In place of calculations or measurements, all entries below give a machine-learned model's estimate of what the named method would yield. Some random noise has been added.

Using ML-hybrid DFT (HSE06), we find that the binding energy (positive if they attract) (between neutral defects) for Ag on Sn's site next to interstitial F in rutile SnO2 (P42/mnm) is 0.85 eV.
For bismuth at a site normally held by Ge located at the Ge(100)/Ni₂B (relaxed from COD 1511265) boundary (remark: an idealized interface), we find the ML-DFT (r2SCAN) interfacial segregation energy (energy at the preferred interface site, taking the semiconductor interior as zero) to be -1.8 eV.
The ML-hybrid DFT (HSE06) prediction for the complex binding energy (neutral pair from neutral constituents, energy cost of separating the pair) of interstitial Cr next to interstitial Ta in wurtzite BeO (P63mc) is 0.7 eV.
This section concerns the Cu(111)/corundum-type In₂O₃(0001) junction incorporating chlorine at an areal density of 6.4 nm^-2 (remark: not checked against measurements), whose work of separation after relaxation in ML-DFT (r2SCAN) is about 0.13 J/m2.
The short answer is that the ML-DFT (r2SCAN) bulk-to-interface transfer energy (dopant energy at the best interface site minus that in the semiconductor) for the TaMoN (relaxed from COD 1525430)/Ge(100) interface with a single zinc atom replacing Ge (remark: an idealized interface) is -1.3 eV.
The short answer is that the ML-DFT (r2SCAN) segregation energy (negative when the best interface site is more stable than a site inside the semiconductor) for the gold interstitial sitting between the Yb₃Si₅ film and the SiGe(100) surface (remark: an idealized interface) is -3.33 eV.
For Ba on Zn's site next to Fe on In's site in InGaZnO4 (P2/m, an ordered alloy), ML-hybrid DFT (HSE06) gives the association energy (neutral pair from neutral constituents, positive = bound) as 0.76 eV.
The ML-hybrid DFT (HSE06) number for the pairing energy for neutral pair from neutral constituents (energy released on pairing) of the boron-phosphorus pair (Bᵢ–P_N) in h-boron nitride (P6₃/mmc, #194) is about 1.6 eV.
Question: For the complex formed by barium on the hafnium site and fluorine on the oxygen site in o-HfO2 (Pca21, #29), what is the binding energy E_b (neutral defects, positive = bound) in ML-hybrid DFT (HSE06)? Answer: about 5.9 eV.
Modelling the Mg_Si substitutional defect placed at the Yb-on-SiGe(100) interface (remark: an idealized interface) with ML-DFT (r2SCAN), one finds that the segregation energy per dopant atom is -3.2 eV.
We report the ML-DFT (r2SCAN) segregation energy (energy change on moving the dopant from inside the semiconductor to its most stable interface site) for interstitial iron located at the Si₃Ge(001)/amorphous HfO₂ boundary (remark: an idealized interface; a learned potential made the glass) as 0.09 eV.
Evaluating the binding energy (positive if they attract) (between neutral defects) for B_i-Au_i in diamond (C) with ML-hybrid DFT (HSE06) gives about 2.97 eV.
As for Ni(001)/TiO2-terminated SrTiO₃(001) with 6.6e14 atoms/cm² of carbon between film and substrate (remark: not checked against measurements), the film-substrate work of separation (including relaxation, with the impurity remaining on the surface where it is more stable) with ML-DFT (r2SCAN) comes out at about 0.9 J/m2.
The ML-hybrid DFT (HSE06) functional places the total binding energy (energy released on assembling the neutral cluster from isolated neutral defects) for the In3BeV complex in diamond cubic Si (Fd-3m) at 6.4 eV.
